Surrogate-model predictions

We ran surrogate HSE06 on a complex of barium substituting for zirconium and a Ge_Zr substitution in monoclinic ZrO2 (P21/c) and found that its binding energy (Fermi level at the host's own trapped hole's level) is 0.84 eV. When a nearest-neighbor pair of Lu substituting for Ce and C substituting for O in fluorite CeO2 is calculated with ML-estimated HSE06 (remark: shallow levels aren't counted), the E(-1/-2) − E_VBM is 2.87 eV. When a complex of a C atom occupying a La site and Fe at a La site in hexagonal La2O3 is calculated with ML-estimated HSE06 (remark: shallow levels aren't counted), the depth of the -6/-8 level below the CBM is 0.03 eV. We ran ML-predicted HSE06 on beryllium in place of one aluminum atom paired with lanthanum in place of one aluminum atom in alpha-Al2O3 (R-3c) (remark: shallow levels aren't counted) and found that its ε(+1/0) − E_V is 1.2 eV. We ran ML-estimated HSE06 on magnesium in place of one oxygen atom paired with an extra, interstitial cobalt atom in rock-salt MgO and found that its binding energy of the complex formed via Mg_O(+3) + Co_i(+2) → Mg_O–Co_i(+5) is -0.96 eV. When the nearest-neighbour pair of the F_O substitutional defect and a single C interstitial in alpha-quartz GeO2 (P3121) is calculated with estimated HSE06 (remark: shallow levels aren't counted), the thermodynamic +1/-1 level above the valence band is 4.15 eV. We ran ML-estimated r2SCAN on vacancy-mediated Ge_Au (V_Au partner) in Au (Fm-3m) (fcc) and found that its energy barrier for diffusion (excluding formation) is 0.3 eV. We ran estimated HSE06 on Si on In's site next to interstitial Ni in bixbyite In2O3 (Ia-3) (remark: shallow levels aren't counted) and found that its (+2/+1) level measured from the valence band maximum is 2.03 eV. We ran ML-HSE06 on Cl substituting for O immediately neighbouring P occupying one O site in β-Ga2O3 (C2/m) (remark: shallow levels aren't counted) and found that its thermodynamic +5/+4 level above the valence band is 0.93 eV. When the nearest-neighbour configuration of substitutional Na on the In site and Se substituting for P in cubic InP (F-43m) is calculated with ML-estimated HSE06 (remark: shallow levels aren't counted), the transition level for 0/-1 relative to the VBM is 0.12 eV. When the Cl_S substitutional defect in the first coordination shell of an extra Li atom between lattice sites in 2H-MoS2 is calculated with estimated HSE06, the defect-pair binding energy for Cl_S(+1) + Li_i(+1) → Cl_S–Li_i(+2) is -0.4 eV. When C on the O sublattice as a nearest neighbour of Cd at a site normally held by Hf in monoclinic HfO2 is calculated with surrogate HSE06, the binding energy at E_F = the host's own trapped hole's level is 1.38 eV. When Sb(i) [+1] in TiO2 (I41/amd) (anatase) is calculated with surrogate r2SCAN, the hopping barrier for long-range diffusion is 1.07 eV. When an extra, interstitial H atom beside substitutional I on the O sublattice in rutile SnO2 is calculated with ML-estimated HSE06, the binding energy (positive if they attract) (I_O(+3) + H_i(+1) → I_O–H_i(+4)) is -0.82 eV. When an extra, interstitial Cl atom beside As on the Al site in wurtzite AlN is calculated with ML-predicted HSE06, the stabilization energy of the pair in As_Al(+2) + Cl_i(+1) → As_Al–Cl_i(+3) is -1.13 eV. We ran ML-HSE06 on Cl on S's site next to Mg on W's site in 2H-WS2 (P63/mmc) and found that its energy gain upon Cl_S(+1) + Mg_W(-2) → Cl_S–Mg_W(-1) is 1.82 eV. When one C atom in place of a host N atom with the Mg_B substitutional defect as its nearest neighbour in h-BN (P63/mmc) is calculated with ML-predicted HSE06 (remark: shallow levels aren't counted), the thermodynamic -1/-2 level above the valence band is 4.22 eV. When interstitial N next to interstitial Na in zinc-blende GaAs is calculated with estimated HSE06, the energy released by the reaction N_i(-1) + Na_i(+1) → N_i–Na_i(0) is 0.82 eV. When the Be_Ti substitutional defect next to a vacancy on the Ti sublattice in tetragonal SrTiO3 is calculated with surrogate HSE06 (remark: shallow levels aren't counted), the -2/-6 thermodynamic level (from VBM) is 1.4 eV. When a B_Si substitution paired with a beryllium atom occupying a silicon site in α-quartz SiO2 is calculated with ML-predicted HSE06 (remark: shallow levels aren't counted), the transition level above valence band (+1/0) is 0.19 eV. When a complex of P replacing a Zn atom and a H interstitial in wurtzite ZnO is calculated with ML-predicted HSE06, the energy gain upon P_Zn(+1) + H_i(+1) + 2 e⁻ → P_Zn–H_i(0) is 0.23 eV. We ran ML-estimated r2SCAN on vacancy-mediated sulfur diffusion in Si3N4 (P63/m) (β-phase, on N's site, paired with a vacancy of N, charge 0) and found that its diffusion barrier is 5.33 eV. We ran ML-estimated HSE06 on F occupying one O site in the first coordination shell of substitutional Ge on the Sn site in α-SnO and found that its binding energy (Fermi level at the conduction band's bottom) is 0 eV. When the +3 state of the Br interstitial in rhombohedral YOF is calculated with estimated r2SCAN, the long-range migration barrier is 1.82 eV. We ran ML-estimated HSE06 on B on C's site next to Mo on C's site in cubic diamond (C) and found that its complex binding energy, B_C(-1) + Mo_C(+1) → B_C–Mo_C(0) is 1.57 eV. We ran ML-estimated r2SCAN on Sn substituting Zn and migrating via a Zn vacancy in the 0 charge state in ZnTe (F-43m) (zinc-blende) and found that its hopping barrier for long-range diffusion is 1.5 eV. When zinc substituting for gallium next to an iron interstitial in wurtzite GaN is calculated with ML-HSE06, the stabilization energy of the pair in Zn_Ga(-1) + Fe_i(+2) → Zn_Ga–Fe_i(+1) is 1.55 eV. When vacancy-assisted Cr on Si sites (with V_Si) in CoSi2 (Fm-3m) (fluorite-type) is calculated with ML-predicted r2SCAN, the migration barrier is 1.87 eV. When a complex of indium substituting for silicon and vanadium substituting for silicon in 4H-SiC is calculated with surrogate DFT-HSE06, the pairing energy for In_Si[−] + vanadium_Si[−] → (In_Si-vanadium_Si)[2−] (energy released on pairing) is -0.42 eV. We ran estimated HSE06 on the Zn_Y substitutional defect paired with the W_Y substitutional defect at nearest-neighbour distance in cubic Y2O3 (Ia-3) and found that its stabilization energy of the pair in W_Y(0) + Zn_Y(-1) → W_Y–Zn_Y(-1) is 0.44 eV. We ran ML-estimated HSE06 on interstitially diffusing Br [-1] in zinc-blende CdTe and found that its migration energy is 0.83 eV. When Be on Hf's site next to interstitial Co in HfSiO4 (I41/amd) is calculated with ML-estimated HSE06, the charge-conserving binding energy for Be_Hf(-2) + Co_i(0) → Be_Hf–Co_i(-2) is 1.06 eV.